Surrogate-model predictions

cubic diamond (C), Be_C substitutional defect and an extra Ni atom between lattice sites on neighbouring sites
functional: ML-estimated HSE06
binding energy for Be_C(-2) + Ni_i(0) → Be_C–Ni_i(-2): 0.92 eV